The numbers that follow are not calculations or measurements: all are machine-learned estimates of what the specified method would give. Some random noise has been added.

With exchange and correlation described by ML-estimated r²SCAN, the segregation energy for one carbon atom in an interstitial position at the interface of SiGe(110) with an overlayer of Hf5Ge3 (Mn5Si3 type) (remark: an idealized interface) is -2.2 eV.
Using ML-estimated r²SCAN, we find that the dopant segregation energy (best interface site relative to the semiconductor interior, negative if the interface is preferred) for the a-CaO/Si(001) interface with silver at an interstitial site (remark: an idealized interface; a learned potential made the glass) is -1.04 eV.
Next is the sodium interstitial at the Pd2B (relaxed from COD 1511294)/Si(001) interface (remark: an idealized interface), where ML-estimated r²SCAN puts the segregation energy (final minus initial energy as the dopant leaves the semiconductor interior for the best interface site) at about -1.82 eV.
[ML-estimated r²SCAN] The minimum segregation energy (interface minus semiconductor interior, at the most favourable site) for tin on a host lattice site at the Na (bcc)/Si(001) interface (remark: an idealized interface) is about -1.0 eV.
System: the Cr_i defect located at the Si(001)/Tl boundary (remark: an idealized interface); functional: ML-estimated r²SCAN; dopant segregation energy: -0.7 eV.
Entry for the a-Nb2O5/Si(001) heterointerface hosting tantalum at an interstitial site (remark: an idealized interface; a learned potential made the glass): ML-estimated r²SCAN segregation energy = -1.44 eV.
Result for substitutional beryllium in the interfacial region of Gd3Si5 (AlB2 type with ordered vacancies)/Si(110) (remark: an idealized interface), ML-estimated r²SCAN level, segregation energy (energy change on moving the dopant from inside the semiconductor to its most stable interface site): -1.5 eV.
The energy of segregation (dopant at the optimal interface site minus dopant in the semiconductor) obtained with ML-estimated r²SCAN for the Ni/Si(001) interface with an interstitial fluorine atom (remark: an idealized interface) is -2.13 eV.
The interfacial segregation energy for fluorine at an interstitial site at the interface of Ti5Ge3 (Mn5Si3 type) on Ge(001) (remark: an idealized interface), according to ML-estimated r²SCAN, is -1.7 eV.
For an extra hydrogen atom between lattice sites at the buried interface of Mo3Si-covered Ge(110) (remark: an idealized interface), the segregation energy (final minus initial energy as the dopant leaves the semiconductor interior for the best interface site) at the ML-estimated r²SCAN level of theory is -0.9 eV.
For substitutional carbon on the Si site at the interface of Hf on Si(001) (remark: an idealized interface), we find the ML-estimated r²SCAN solute segregation energy (energy with the dopant at its preferred interface site less that with it in the semiconductor) to be -1.43 eV.
ML-estimated r²SCAN predicts the minimum segregation energy (interface minus semiconductor interior, at the most favourable site) for the Ni3Ge/Si(001) heterointerface hosting the fluorine interstitial (remark: an idealized interface) to be -1.5 eV.
Checked the ML-estimated r²SCAN interface segregation energy for the C_Ge substitutional defect at the Ge(001) face beneath a layer of NiGa (remark: an idealized interface) and got -0.5 eV.
In ML-estimated r²SCAN, the segregation energy (energy change on moving the dopant from inside the semiconductor to its most stable interface site) associated with one nitrogen atom in place of a host Si atom at the Si(110) face beneath a layer of Pt7Cu (remark: an idealized interface) is -3.0 eV.
